These calculated values have been blurred a little, so none is exact.

For reference, the approximate DFT (r2SCAN) unrelaxed interfacial separation energy per unit area for a film of AlRu on amorphous Al2O3 (remark: a learned potential made the glass) is about 1.89 J/m2.
For a system consisting of a film of Co3Pt on amorphous ZrO2 (remark: a learned potential made the glass), the approximate DFT (r2SCAN) unrelaxed interfacial separation energy per unit area is 1.79 J/m2.
What does approximate DFT (r2SCAN) give for the unrelaxed interfacial separation energy per unit area of a film of PbSc on amorphous HfSiO4 (remark: a learned potential made the glass)? 1.5 J/m2.
Result for a film of crystalline Ti3MoC4 on amorphous ZrO2 (remark: a learned potential made the glass), approximate DFT (r2SCAN) level, unrelaxed interfacial separation energy per unit area: 1.2 J/m2.
The approximate DFT (r2SCAN) unrelaxed interfacial separation energy per unit area for a film of largely disordered La3Pt on amorphous ZrO2, with 2 interfacial O atoms per nm² (remark: a learned potential made the glass) is 4.72 J/m2.
Entry for a film of NiZr on amorphous Al2O3 (remark: a learned potential made the glass): approximate DFT (r2SCAN) unrelaxed interfacial separation energy per unit area = about 3.78 J/m2.
The approximate DFT (r2SCAN) data give the unrelaxed interfacial separation energy per unit area for largely disordered IrTl on amorphous HfO2 with 4.5 O/nm² between them (remark: a learned potential made the glass) as 1.90 J/m2.
Within the approximate DFT (r2SCAN) approximation, the unrelaxed interfacial separation energy per unit area for HfW on amorphous HfO2 (remark: a learned potential made the glass) takes the value about 3.17 J/m2.
Entry for Ta3Re on amorphous Al2O3 (remark: a learned potential made the glass): approximate DFT (r2SCAN) unrelaxed interfacial separation energy per unit area = about 2.8 J/m2.
In the case of the WSi2 (110)/PtTe2 monolayer junction, the unrelaxed separation energy per unit area from approximate r2SCAN+rVV10 is about 1.40 J/m2.
Note that the approximate r2SCAN+rVV10 unrelaxed separation energy per unit area for the ZrSiTe/GeSe monolayer junction is about 0.52 J/m2.
